ML-r2SCAN+rVV10 gives a neutral Pb vacancy in AgPb3Te4 [Cmme] (Pb-rich) an E_form of 1.6 eV.

ML-r2SCAN predicts that the strontium silver oxide Sr2AgO3 [Immm] has a bulk modulus B_0 of 97 GPa.

ML-r2SCAN predicts that an In contact on InP(110) has a γ_int of 0.4 J/m^2.

ML-r2SCAN gives Mg4PoTe3 [P-3m1] a G of 24 GPa.

ML-r2SCAN predicts that melt-quenched amorphous Fe–Na–La–Hf (69 at.% Fe, 13 at.% Na, 9 at.% La and 9 at.% Hf) (remark: a learned potential made the glass) has an energy of formation of 0.2 eV atom⁻¹.

ML-r2SCAN predicts that Y2SiSe5 [I4mm] has a bulk modulus B_0 of 51 GPa.

ML-r2SCAN+rVV10 gives two-layer HfTiTe4 (remark: this method failed a lab check) a work of separation of 0.34 J/m^2.

ML-r2SCAN predicts that the N–Se exchange defect in Sr(SeCN)2 [C2/c] (charge: 0) has a total energy change on exchanging the positions of two nearby atoms of 1.2 eV.